crystal, theory, remark, n-type Schottky barrier height [eV]
monolayer HfSe2 on TiN(110), ML-r²SCAN+rVV10 with HSE06 band edges, this method failed a lab check, 0.1
titanium nitride (100) contact to 1L-SnSe, ML-r²SCAN+rVV10 with HSE06 band edges, this method failed a lab check, 0.1
monolayer BiOI on TiSe2, ML-r²SCAN+rVV10 with HSE06 band edges, this method failed a lab check, 0.6
Pt3Sn(111) contact to 1L-ZrS3, ML-r²SCAN+rVV10 with HSE06 band edges, this method failed a lab check, 0.2
monolayer ZrS2 on Cu(111), ML-r²SCAN+rVV10 with HSE06 band edges, this method failed a lab check, 0.3
monolayer ZrS3 on Mo(100), ML-r²SCAN+rVV10 with HSE06 band edges, this method failed a lab check, 0.0
monolayer Bi2Te3 on 1T-TaS2, ML-r²SCAN+rVV10 with HSE06 band edges, this method failed a lab check, 0.1
gold(111) contact to 1L-MoSSe (Se side down), ML-r²SCAN+rVV10 with HSE06 band edges, this method failed a lab check, 0.9
zirconium silicon sulfide contact to 1L-PdSe2, ML-r²SCAN+rVV10 with HSE06 band edges, this method failed a lab check, 1.1
1T-TaSe2 contact to 1L-PtSe2, ML-r²SCAN+rVV10 with HSE06 band edges, this method failed a lab check, 0.9
palladium(100) contact to 1L-WSSe (Se side down), ML-r²SCAN+rVV10 with HSE06 band edges, this method failed a lab check, 1.2
ruthenium(11-20) contact to 1L-PbI2, ML-r²SCAN+rVV10 with HSE06 band edges, this method failed a lab check, 0.7
HfSiS contact to 1L-HfS2, ML-r²SCAN+rVV10 with HSE06 band edges, this method failed a lab check, 0.3
cadmium(10-10) contact to 1L-ZrNCl, ML-r²SCAN+rVV10 with HSE06 band edges, this method failed a lab check, 0.2
lead(111) contact to 1L-GaTe, ML-r²SCAN+rVV10 with HSE06 band edges, this method failed a lab check, 0.4
titanium carbide (100) contact to 1L-WSi2N4, ML-r²SCAN+rVV10 with HSE06 band edges, this method failed a lab check, 1.4
monolayer MoSi2N4 on Pt(111), ML-r²SCAN+rVV10 with HSE06 band edges, this method failed a lab check, 1.4
monolayer GeS on ZrTe2, ML-r²SCAN+rVV10 with HSE06 band edges, this method failed a lab check, 1.8
HfSiS contact to 1L-TiS3, ML-r²SCAN+rVV10 with HSE06 band edges, this method failed a lab check, 0.3
titanium ditelluride contact to 1L-BiOI, ML-r²SCAN+rVV10 with HSE06 band edges, this method failed a lab check, 0.2
antimony(0001) contact to 1L-ZrNCl, ML-r²SCAN+rVV10 with HSE06 band edges, this method failed a lab check, 0.2
silver(111) contact to 1L-WSSe (Se side down), ML-r²SCAN+rVV10 with HSE06 band edges, this method failed a lab check, 0.7
zirconium carbide (100) contact to 1L-ZrSe3, ML-r²SCAN+rVV10 with HSE06 band edges, this method failed a lab check, 0.4
cobalt disilicide (110) contact to 1L-SnS, ML-r²SCAN+rVV10 with HSE06 band edges, this method failed a lab check, 1.1